Estimates from a network trained on simulations for possibly hypothetical materials.

BaCO3 (Pmmn) was studied in ML-r2SCAN, where its r2SCAN electronic dielectric constant equals 2.99. Within ML-r2SCAN, KRa4F10 (I4/m) is found to have an ωp of 0.53 eV. Within ML-r2SCAN+rVV10 with HSE06 band edges, C2/c Cu6Sn5(110) on I-42m Cu2CdSiTe4(001) (remark: this method failed a lab check) is found to have a ΦBn of 0.47 eV. H₃Ta (P-62m) was studied in ML-r2SCAN+rVV10, where its formation energy from the elements equals -0.13 eV/atom. Within ML-r2SCAN, a (0001)-oriented Se₈Ta₅ surface (P312) is found to have a workfunction of 4.75 eV. Sr2Y3O3N2 (I4/mmm) was studied in ML-HSE06, where its estimated energy band gap equals 0.00 eV. Ba₂C₃O₈ (C2/m) was studied in ML-r2SCAN, without spin-orbit coupling, over all directions, where its electron effective mass m* equals 1.35 mₑ. Within ML-r2SCAN with HSE06 band edges, Au2Bi on Si(111) (remark: this method failed a lab check) is found to have a ΦBn of 0.72 eV.